Estimates, from a fitted model

Columns: ML-estimated thermal conductivity κ [W/(m K)]; ML-estimated melting point [kelvin]
TiRh2Te4 is 1.4, 1300
RbLuW2O8 is 2.7, 1500
Eu4Pr2Te2O7 is 2.5, 2000
Hf3Ba4S10 is 1.0, 1900
Ta2Y4O11 is 2.6, 2500
FeGa2 is 3.2, 1100
Pb2BiKO6 is 1.4, 1200
Ga2BaSe6Si is 0.65, 1200